Estimates for ideal, clean interfaces

Q: What does estimated r²SCAN+rVV10 give for a fcc Pt(100)/tetragonal VNi3(001) junction?
A: The ideal work of separation (W_sep) is 5.88 J m-2.

Q: What does estimated r²SCAN+rVV10 give for Pm-3m BaZrO3(100) on F-43m ZnTe(110)?
A: The ideal work of separation (W_sep) is 0.5 J m-2.

Q: What does estimated r²SCAN+rVV10 give for P42/mnm RuO2(110) on Cmcm NbB(010)?
A: The ideal work of separation (W_sep) is 5.44 J m-2.

Q: What does estimated r²SCAN+rVV10 give for a cubic HfN(100)/monoclinic Pt5Se4(001) junction?
A: The ideal work of separation (W_sep) is 2.2 J m-2.

Task: estimate the estimated r²SCAN+rVV10 result for a cubic NaBr(100)/cubic ZnSe(100) junction.
Answer: ideal work of separation (W_sep) 0.44 J m-2

Task: estimate the estimated r²SCAN+rVV10 result for a cubic SrF2(111)/trigonal Nd2O2Se(0001) junction.
Answer: ideal work of separation (W_sep) 1.43 J m-2

Task: estimate the estimated r²SCAN+rVV10 result for a cubic PdCu3(110)/cubic Nb3Pt(110) junction.
Answer: ideal work of separation (W_sep) 4.71 J m-2

Task: estimate the estimated r²SCAN+rVV10 result for Sc(0001) on top of AlN(11−20) (wurtzite type) (remark: this method failed its lab check).
Answer: separation work 2.8 J m-2

Task: estimate the estimated r²SCAN+rVV10 result for a CsCl-type TbZn(110)/cubic InAs(110) junction (remark: this method failed a lab check: work of separation).
Answer: ideal work of separation (W_sep) 1.73 J m-2

Task: estimate the estimated r²SCAN+rVV10 result for a cubic AlP(111)A/InSe(0001) (P-6m2) junction.
Answer: ideal work of separation (W_sep) 0.54 J m-2

Q: What does estimated r²SCAN+rVV10 give for a hexagonal Nb3Se4(11-20)/cubic Mo3Ga(100) junction?
A: The ideal work of separation (W_sep) is 2.09 J m-2.

Task: estimate the estimated r²SCAN+rVV10 result for a L21 Co2FeAl(100)/rock-salt ThP(100) junction.
Answer: ideal work of separation (W_sep) 3.76 J m-2

Task: estimate the estimated r²SCAN+rVV10 result for a tetragonal Mo3B2(201)/NaCl-type ThGe(100) junction.
Answer: ideal work of separation (W_sep) 2.94 J m-2

Task: estimate the estimated r²SCAN+rVV10 result for C2/c Ta2O5(110) on Pmn21 Cu3PSe4(010).
Answer: ideal work of separation (W_sep) 0.46 J m-2

Q: What does estimated r²SCAN+rVV10 give for a trigonal BaSb2O6(10-12)/monoclinic YTaO4(001) junction?
A: The ideal work of separation (W_sep) is 1.47 J m-2.

Q: What does estimated r²SCAN+rVV10 give for an orthorhombic CrB(010)/cubic SnF3(100) junction (remark: this method failed a lab check: work of separation)?
A: The ideal work of separation (W_sep) is 1.82 J m-2.

Task: estimate the estimated r²SCAN+rVV10 result for an orthorhombic IrSi(101)/rhombohedral CaGa2As2(10-14) junction (remark: this method failed a lab check: work of separation).
Answer: ideal work of separation (W_sep) 1.54 J m-2

Q: What does estimated r²SCAN+rVV10 give for a rhombohedral KNdS2(10-11)/GaSe(0001) (P6_3/mmc) junction?
A: The ideal work of separation (W_sep) is 0.18 J m-2.

Task: estimate the estimated r²SCAN+rVV10 result for a tetragonal Mo2B(101)/hcp Er(0001) junction.
Answer: ideal work of separation (W_sep) 3.78 J m-2

Task: estimate the estimated r²SCAN+rVV10 result for a cubic Mo3Ga(100)/hexagonal Ru(10-11) junction.
Answer: ideal work of separation (W_sep) 5.18 J m-2

Task: estimate the estimated r²SCAN+rVV10 result for a hexagonal Ti(0001)/tetragonal TaO2(100) junction.
Answer: ideal work of separation (W_sep) 4.27 J m-2

Q: What does estimated r²SCAN+rVV10 give for Pm-3m Ti3AlN(100) on Fm-3m Fe3Si(110)?
A: The ideal work of separation (W_sep) is 3.69 J m-2.

Task: estimate the estimated r²SCAN+rVV10 result for a trigonal SiO2(01-11)/orthorhombic Ag2BaSnSe4(001) junction.
Answer: ideal work of separation (W_sep) 0.61 J m-2

Q: What does estimated r²SCAN+rVV10 give for a cubic Fe(100)/orthorhombic AuSn4(010) junction?
A: The ideal work of separation (W_sep) is 2.98 J m-2.

Task: estimate the estimated r²SCAN+rVV10 result for an orthorhombic Y3TaO7(110)/rhombohedral Bi2GeTe4(0001) junction.
Answer: ideal work of separation (W_sep) 0.36 J m-2

Q: What does estimated r²SCAN+rVV10 give for a bcc Mo(100)/tetragonal W5Si3(110) junction?
A: The ideal work of separation (W_sep) is 4.93 J m-2.

Task: estimate the estimated r²SCAN+rVV10 result for R-3m RbTmO2(0001) on R-3m Al4C3(0001).
Answer: ideal work of separation (W_sep) 0.35 J m-2

Q: What does estimated r²SCAN+rVV10 give for a cubic ScPd3(100)/cubic MgAl2O4(100) junction (remark: this method failed a lab check: work of separation)?
A: The ideal work of separation (W_sep) is 2.61 J m-2.

Task: estimate the estimated r²SCAN+rVV10 result for a monoclinic Ni3Sn4(100)/tetragonal BiOF(001) junction (remark: this method failed a lab check: work of separation).
Answer: ideal work of separation (W_sep) 0.78 J m-2

Task: estimate the estimated r²SCAN+rVV10 result for Fm-3m Au(111) on I4/mmm Pa(101).
Answer: ideal work of separation (W_sep) 3.51 J m-2

Task: estimate the estimated r²SCAN+rVV10 result for a cubic TiN(100)/hexagonal MgTe(11-20) junction (remark: this method failed a lab check: work of separation).
Answer: ideal work of separation (W_sep) 0.45 J m-2

Q: What does estimated r²SCAN+rVV10 give for an orthorhombic InGaN2(100) [wurtzite (11-20)]/antifluorite K2S(111) junction?
A: The ideal work of separation (W_sep) is 0.57 J m-2.